Machine-learning estimates (not simulated directly)

Calculations on Pd(111) deposited on Ta-terminated 211 MAX-type Ta₂AlC(0001) with ML-r²SCAN+rVV10 (remark: this method failed a lab check) yield a work of separation of 5.67 J/m². Calculations on Li(110) on ZnO(11−20) (wurtzite structure) with ML-r²SCAN+rVV10 (remark: this method failed a lab check) yield a work of separation of 1.89 J/m². Calculations on Rh(111) deposited on rock salt-type TaC(110) with ML-r²SCAN+rVV10 (remark: this method failed a lab check) yield a work of separation of 5.14 J/m². Calculations on V(110) deposited on spinel-type MgGa₂O₄(001) with ML-r²SCAN+rVV10 (remark: this method failed a lab check) yield a work of separation of 1.99 J/m². With ML-r²SCAN+rVV10, we obtain for Cd(0001) on HfGeO4(001) (scheelite structure) (remark: this method failed a lab check) a work of separation of 0.45 J/m². Calculations on RuAl(110) deposited on TaN(112̄0) (ε-TaN type) with ML-r²SCAN+rVV10 (remark: this method failed a lab check) yield a work of separation of 2.90 J/m². With ML-r²SCAN+rVV10, we obtain for Mo(110) on LiTaO3(11−20) (lithium niobate structure) (remark: this method failed a lab check) a work of separation of 2.17 J/m². Calculations on K(110) on MoO2(−101) (tugarinovite structure) with ML-r²SCAN+rVV10 (remark: this method failed a lab check) yield a work of separation of 1.21 J/m². Calculations on Bi(0001) deposited on Ta-terminated 211 MAX-type Ta₂AlC(0001) with ML-r²SCAN+rVV10 (remark: this method failed a lab check) yield a work of separation of 1.87 J/m². Calculations on RuAl(110) deposited on SiC(101̄0) (4H type) with ML-r²SCAN+rVV10 (remark: this method failed a lab check) yield a work of separation of 3.42 J/m². With ML-r²SCAN+rVV10, we obtain for Sr(111) deposited on rhombohedral trifluoride-type AlF₃(011̄2) (remark: this method failed a lab check) a work of separation of 1.19 J/m². Calculations on K(110) deposited on ilmenite-type MgTiO₃(0001) with ML-r²SCAN+rVV10 (remark: this method failed a lab check) yield a work of separation of 0.90 J/m². Calculations on Na(110) deposited on SiO₂(101) (α-cristobalite type) with ML-r²SCAN+rVV10 (remark: this method failed a lab check) yield a work of separation of 0.20 J/m². With ML-r²SCAN+rVV10, we obtain for Mg(0001) deposited on β-YF3-type YF₃(111) (remark: this method failed a lab check) a work of separation of 0.53 J/m². Calculations on Cu(001) deposited on CrB-type TaB(111) with ML-r²SCAN+rVV10 (remark: this method failed a lab check) yield a work of separation of 3.83 J/m². Calculations on Ir(111) on Mo2C(101) (ζ-Fe2N structure) with ML-r²SCAN+rVV10 (remark: this method failed a lab check) yield a work of separation of 4.45 J/m². With ML-r²SCAN+rVV10, we obtain for Tl(0001) on B-ended W2B(001) (CuAl2 structure) (remark: this method failed a lab check) a work of separation of 1.46 J/m². With ML-r²SCAN+rVV10, we obtain for Cr(110) on Sb2O3(100) (valentinite structure) (remark: this method failed a lab check) a work of separation of 0.96 J/m². Calculations on Cr(110) deposited on B-terminated CuAl2-type W₂B(001) with ML-r²SCAN+rVV10 (remark: this method failed a lab check) yield a work of separation of 4.89 J/m². With ML-r²SCAN+rVV10, we obtain for Ir(001) deposited on Al-terminated 211 MAX-type Ti₂AlC(0001) (remark: this method failed a lab check) a work of separation of 5.48 J/m². Calculations on Na(110) on AlF3(11−20) (rhombohedral trifluoride structure) with ML-r²SCAN+rVV10 (remark: this method failed a lab check) yield a work of separation of 0.48 J/m². With ML-r²SCAN+rVV10, we obtain for Co(0001) on V-ended V3Si(111) (A15 structure) (remark: this method failed a lab check) a work of separation of 4.24 J/m². With ML-r²SCAN+rVV10, we obtain for Ni(001) deposited on BN(0001) (layered boron nitride type) (remark: this method failed a lab check) a work of separation of 0.60 J/m². Calculations on Ru(0001) on Pd2Si(11−21) (Fe2P structure) with ML-r²SCAN+rVV10 (remark: this method failed a lab check) yield a work of separation of 4.03 J/m².